| formula | symmetry | case | functional | remark | result |
|---|---|---|---|---|---|
| amorphous Cu54Al22Zr24 | - | - | ML-DFT-r2SCAN | a learned potential made the glass; the modulus is about 15% above a fully relaxed glass's | E-modulus 104 GPa |
| zirconia (111) (Fm-3m) on an YCuS2 (001) (Pnma) substrate | - | - | ML-r2SCAN+rVV10 | this method failed a lab check | separation work 0.76 J/m2 |
| Cs2V6Pb2WO21 | No. 7 | - | ML-DFT-r2SCAN | - | electron effective mass 8.8 m₀ |
| indium bismuthide (001) (P4/nmm) on a scandium phosphate (110) (I4_1/amd) substrate | - | - | ML-r2SCAN+rVV10 | this method failed a lab check | separation work 0.24 J/m2 |
| WMoB metallic glass (atomic ratio W:Mo:B = 70:7:23) | - | - | ML-DFT-r2SCAN | a learned potential made the glass; the modulus is about 15% above a fully relaxed glass's | E-modulus 263 GPa |
| a-GeTeSeS (atomic ratio Ge:Te:Se:S = 28:41:27:4) | - | - | ML-DFT-HSE06 | a learned potential made the glass | estimated band gap excluding tail states 1.58 eV |
| zirconium disulfide monolayer/molybdenum (110) | - | - | ML-r2SCAN+rVV10 | - | unrelaxed W_sep 2.50 J/m2 |
| Y16Zr15SiO56 | No. 166 | - | ML-DFT-r2SCAN | - | bulk modulus 184 GPa |
| SrPd2In3 | No. 191 | - | ML-DFT-PBEsol | - | G 33.7 GPa |
| AlInN2 (010) (Pmc2_1) [wurtzite (10-10)] covered by tungsten (110) (Im-3m) | - | - | ML-r2SCAN+rVV10 with HSE06 band edges | this method failed a lab check | Ec − EF at the interface 0.35 eV |
| LiNiVO4 (lithium nickel vanadate) | No. 91 | (001) slab | ML-r2SCAN+U | - | ionization potential 6.48 eV |
| Sr2Mg12Ag5 | No. 166 | - | ML-DFT-r2SCAN | - | E_form -0.12 eV per atom |
| Al0.8125Ga0.1875As0.5Sb0.5/GaAlN (25% Ga) heterostructure on a (001) GaAs substrate | - | - | ML-HSE06+SOC | this method failed a lab check | barrier height for electrons going from the first layer to the second layer 0.37 eV |
| Sc2SiO5 (scandium oxyorthosilicate) | No. 14 | Ir_{i} | an ML model of the study of a defect (r2SCAN, against HSE06's band edges) | further charges may be stable | ΔEf of the defect at midgap under optimal growth conditions for its formation 4.64 eV |
| LaNi2GeP | No. 107 | - | ML-DFT-r2SCAN | - | plasma energy 4.52 eV |
| HfTi2O | Cmmm | - | ML-r2SCAN+rVV10 | - | G 105 GPa |